Surrogate-model predictions

surrogate r2SCAN+rVV10 run on Ag2F (01-11) covered by Mo2N (101) finished: work of separation = 3.08 J/m²
surrogate r2SCAN+rVV10 run on Ge (100) covered by ZnSnAs2 (110) finished: work of separation = 1.23 J/m²
surrogate r2SCAN+rVV10 run on Mg2Sn (111) covered by TiSb2 (112) (remark: this method failed a lab check: work of separation) finished: work of separation = 0.91 J/m²
surrogate r2SCAN+rVV10 run on Zr(0001) on CeO2(111) (fluorite structure) (remark: this method failed a lab check: a work of adhesion's change between two substrates) finished: work of separation = 3.42 J/m²